# Output of a DFT surrogate (not simulated directly)

[ML-HSE06] orthorhombic Ca2Sn, (101) slab, from the bulk band edges: ionization potential (IP) = 3.3 eV
[ML-r2SCAN+rVV10] K2CaMgP2 (space group Ibam), (010) slab, from the bulk band edges: ionization potential (IP) = 2.2 eV
[ML-HSE06] Ba2ZrGeO6 (space group P21): clamped-ion dielectric permittivity ε(∞) = 3.9
[ML-r2SCAN0] Zn2Si5O12 (space group P212121): clamped-ion dielectric permittivity ε(∞) = 2.3
[ML-r2SCAN+rVV10] Ba4Ta2O9 (10-10)/ZnSb2O6 (100) stack (remark: this method failed a lab check): interfacial work of separation = 0.8 J/m^2
[ML-HSE06 with spin–orbit coupling] GaAsP (P content 75%)/In0.875Ga0.125As0.5625P0.4375 heterojunction, pseudomorphic on GaP(001) (remark: this method failed a lab check): band offset CBM(second layer) − CBM(first layer) = -0.7 eV
[ML-r²SCAN] MoSbO5 (space group P21/c), (11-3) slab: ΔE_H* (r2SCAN) = -1.1 eV
[ML-r2SCAN+rVV10 with HSE06 band edges] ordered Mg0.75Hg0.25Se (space group Pmn21), interstitial Mg (remark: further charges may be stable): (+/0) level relative to the valence band maximum = 2.2 eV
[ML-r2SCAN+rVV10] C12H14N2O8S2 (space group P21/c): me* = 6 m0
[ML-PBEsol+U] AmS2O9 (space group P-1): static k value = 8
[ML-HSE06] amorphous silicon aluminum oxynitride (Si0.71Al0.29O1.067N0.525) (remark: a learned potential made the glass): predicted band gap (tail states included) = 4.7 eV
[ML-HSE06, on the structure from r2SCAN+rVV10] Cs4Er4MgGe3Cl24 (space group P3m1): ε∞ (HSE06) = 3.0